Predictions of a model fitted to DFT (not calculations)

ML-r2SCAN predicts that rhombohedral MoO3 [No. 167] has a mean lattice thermal conductivity with one isotope of each element at 300 K by the Boltzmann equation in r2SCAN of 7.9 W/(m K).
ML-DD-RSH-CAM gives a selenium interstitial in tetragonal Ag3InGa2Se6 [No. 82] (remark: further charges may be stable) a transition level above valence band (+1/0) of 0.43 eV.
ML-r2SCAN gives rhombohedral NaCu3S8 [No. 148] a predicted band gap of 0.00 eV.
ML-r2SCAN with HSE06 band edges predicts that indium in an interstitial position in cubic BN (remark: further charges may be stable) has a transition level above valence band (+1/0) of 3.88 eV.
ML-r2SCAN with HSE06 band edges predicts that beryllium on the zinc site in tetragonal Hg2BeZnS4 [No. 121] (in the growth that favours it most) (remark: further charges may be stable) has a formation energy with Fermi level in mid gap of 0.07 eV.
ML-r2SCAN gives glassy Ti3Zr2 (remark: a learned potential made the glass) a formation energy of 0.14 eV/atom.
ML-r2SCAN gives La and Sc on each other's sites in La4ZrSc3Tl8 [I-4m2] (charge: 0) an energy to exchange two nearby atoms of 0.03 eV.
ML-HSE06, on the structure from r2SCAN+rVV10 predicts that rhombohedral C6H9AsO6 [No. 161] has an electronic permittivity in HSE06 of 2.48.
ML-r2SCAN+rVV10 gives amorphous Ta6Te82Se12 (remark: a learned potential made the glass) a density of 5.68 g/cm³.
ML-r2SCAN+rVV10 gives amorphous Hf62Si38 oxynitride with 29% N (remark: a learned potential made the glass) a density of 7.19 g/cm³.
ML-r2SCAN+rVV10 gives the Ta(110)/Y2Si2O7(110) (thortveitite type) interface (remark: this method failed a lab check) a work of separation of 1.49 J/m².
ML-r2SCAN+rVV10 gives Na2Y4Ti2IClO10 [R-3] an energy of formation of -3.25 eV per atom.
ML-r2SCAN+rVV10 gives Si27.6Ca9.7O58.3N4.4 glass (remark: a learned potential made the glass) a Young's modulus of 74 GPa.
ML-r2SCAN gives trigonal Sr2LaSc4Zn9Sb2 [No. 143] a plasma frequency of 2.45 eV.
ML-HSE06 predicts that tetragonal HfSiO4(103) surface [No. 88] (from the bulk band edges) has an ionization potential of 8.87 eV.
ML-r2SCAN+rVV10 gives hexagonal MoSe2(0001) on top of cubic ZrO2(111) (remark: this method failed a lab check) a work of separation of 0.39 J/m².
ML-r2SCAN gives crystalline V3MoN4 deposited on ZrO2, with 4.5 interfacial O atoms per nm² (remark: a learned potential made the glass) a unrelaxed work of separation of 3.84 J/m².
ML-r2SCAN predicts that monoclinic WO3(110) surface [No. 14] (from the bulk band edges) has an ionization potential of 8.58 eV.
ML-r2SCAN+rVV10 gives niobium zirconium lanthanum oxide glass (Nb0.47Zr0.32La0.21O2.13) (remark: a learned potential made the glass) a formation energy of -3.32 eV/atom.
ML-PBEsol predicts that Ti2PtO [Cmcm] has a bulk modulus of 214 GPa.
ML-r2SCAN predicts that CaTi4N6 [C2/m] (temperature: 300) has a mean lattice thermal conductivity with one isotope of each element at 300 K by the Boltzmann equation in r2SCAN of 4.4 W/(m K).
ML-HSE06 + SOC predicts that Al0.3125Ga0.6875As0.625P0.375/GaP on a (110) AlAs0.9375Sb0.0625 substrate (remark: this method failed a lab check) has a hole barrier from the first layer into the second of 0.03 eV.
ML-HSE06 predicts that orthorhombic ZrO(NO3)2 [No. 60] has a predicted band gap of 4.96 eV.
ML-r2SCAN+rVV10 gives the Ir(111)/VN(110) (rock salt type) interface (remark: this method failed a lab check) a work of separation of 3.96 J/m².